Surrogate-model predictions for materials that may not exist (not first-principles results).

When Br1 Hf1 La2 O7 Ta1 (No. 2) is calculated with ML-HSE06, the electronic dielectric constant is 4.07.

We ran ML-r²SCAN on Mg1 N1 O5 Sc1 Zr2 (No. 1) and found that its electronic dielectric constant is 4.77.

When Ba1 O5 Zr2 (No. 12) is calculated with ML-HSE06, the electronic dielectric constant is 3.89.

We ran ML-HSE06 on B4 Bi2 Ca1 O10 (No. 2) and found that its electronic dielectric constant is 3.56.

When SrTi(BO3)2 (R-3) is calculated with ML-r²SCAN, the electronic dielectric constant is 3.70.

We ran ML-HSE06 on Bi(HSiO3)(SiO3) (Cc) and found that its electronic dielectric constant is 3.05.

When Co1 Ge1 Lu1 O5 (No. 55) is calculated with ML-HSE06, the electronic dielectric constant is 4.53.

When CaAl2TiO6 (C2/c) is calculated with ML-HSE06, the electronic dielectric constant is 3.10.

We ran ML-r²SCAN on Ac1 As3 Er2 S3 Sr3 (No. 12) and found that its r2SCAN electronic dielectric constant is 7.75.

When Ca1 Pb1 S4 Sr2 (No. 10) is calculated with ML-r²SCAN, the r2SCAN electronic dielectric constant is 5.45.

We ran ML-HSE06 on Cd2 F9 Rb3 Sn1 (No. 164) and found that its electronic dielectric constant is 2.47.

When Al1 Hg1 In1 Se1 Te3 (No. 1) is calculated with ML-r2SCAN and r2SCAN+rVV10, the electronic dielectric constant is 8.5.

We ran ML-HSE06 on C1 N6 Si4 Y2 (No. 62) and found that its electronic dielectric constant is 5.10.

We ran ML-r²SCAN on Ba2 Hf1 O6 Pt1 (No. 4) and found that its electronic dielectric constant is 5.23.

We ran ML-HSE06 on Ca1 Mg3 O6 Pt1 (No. 5) and found that its electronic dielectric constant is 3.80.

When Ti2Pt2AlSb (I-42d) is calculated with ML-HSE06, the electronic dielectric constant is 16.5.

We ran ML-r2SCAN+U and HSE06 on Cu1 F8 Hg1 (No. 2) and found that its electronic dielectric constant is 3.18.

We ran ML-HSE06 on Be1 Cl2 Hf4 Li4 O10 (No. 2) and found that its electronic dielectric constant is 3.23.

We ran ML-HSE06 on RbFeF4 (Pbcm) and found that its electronic dielectric constant is 2.28.

We ran ML-r²SCAN on Be1 Cd1 F1 O4 Ta1 (No. 9) and found that its electronic dielectric constant is 3.91.

When Ag1 In2 P1 Te2 (No. 119) is calculated with ML-HSE06, the electronic dielectric constant is 9.1.

When Ca1 Ni12 O48 Sn16 Sr3 (No. 4) is calculated with ML-r2SCAN and HSE06, the electronic dielectric constant is 3.97.

When Ce2 Hf1 O12 Sn1 Sr4 (No. 2) is calculated with ML-HSE06, the electronic dielectric constant is 4.09.

We ran ML-HSE06 on As1 Nb1 O5 (No. 15) and found that its electronic dielectric constant is 3.87.

When Ba2TiO4 (I4/mmm) is calculated with ML-r²SCAN, the r2SCAN electronic dielectric constant is 4.81.

When Ag1 O4 Rb1 S1 (No. 159) is calculated with ML-r²SCAN, the electronic dielectric constant is 2.54.

When Br4 Cs2 Yb1 (No. 139) is calculated with ML-r2SCAN and r2SCAN+rVV10, the electronic dielectric constant is 3.04.

When Ba8 O24 W1 Zr7 (No. 221) is calculated with ML-r2SCANh, the electronic dielectric constant is 4.64.

When Be1 F6 Na1 Y1 (No. 11) is calculated with ML-HSE06, the electronic dielectric constant is 2.05.

We ran ML-HSE06 on InAl3Sb4 (P-43m) and found that its electronic dielectric constant is 10.7.

We ran ML-HSE06 on Al5 Ga3 Hg4 S16 (No. 155) and found that its electronic dielectric constant is 5.12.

We ran ML-r²SCAN on Al1 Be1 Ge1 N3 (No. 9) and found that its r2SCAN electronic dielectric constant is 4.67.